{"compound": "orthorhombic C7H16N2O9", "space_group": "P21212, orthorhombic", "method": "ML-r2SCAN+rVV10", "average electron effective mass [mₑ]": 7}
{"compound": "monoclinic TlTaOCl4", "space_group": "C2, monoclinic", "method": "ML-r2SCAN+rVV10", "average electron effective mass [mₑ]": 1.2}
{"compound": "MgGdF5", "space_group": "C2/c", "method": "ML-DFT (r2SCAN)", "average electron effective mass [mₑ]": 41}
{"compound": "monoclinic Cs2Sc2US6", "space_group": "C2/m, monoclinic", "method": "ML-r2SCAN+rVV10", "average electron effective mass [mₑ]": 7}
{"compound": "Ca6Se5S", "space_group": "C2/m", "method": "ML-r2SCAN+rVV10", "average electron effective mass [mₑ]": 0.4}
{"compound": "triclinic Sc2Mn3Sb(PO4)6", "space_group": "P1, triclinic", "method": "ML-r2SCAN+U", "average electron effective mass [mₑ]": 4}
{"compound": "rhombohedral MgBi2Te4", "space_group": "R-3m, rhombohedral", "method": "ML-r2SCAN+rVV10, without spin-orbit coupling, over all directions", "average electron effective mass [mₑ]": 0.23}
{"compound": "monoclinic Sr2CoSbO6", "space_group": "C2/m, monoclinic", "method": "ML-r2SCAN+U", "average electron effective mass [mₑ]": 13}